These calculated values have been blurred a little, so none is exact

Within approximate HSE06, substitutional Be on the Ga site in the first coordination shell of a single N vacancy in wurtzite GaN is found to have a binding energy with pair and constituents neutral of 4.15 eV. Within approximate HSE06, a complex of a P atom occupying a Si site and a vacant O site in hafnon, HfSiO4 is found to have a charge transition level (+1/-1) below the conduction band minimum of 1.8 eV. Within approximate HSE06, aluminum at an yttrium site in bixbyite Y2O3 is found to have a ε(0/-1) − E_V of 5.01 eV. Within approximate HSE06, the Ca_Hf-La_Hf complex in baddeleyite-type HfO2 is found to have a binding energy (attraction positive) for Ca_Hf(-2) + La_Hf(-1) → Ca_Hf–La_Hf(-3) of -0.06 eV.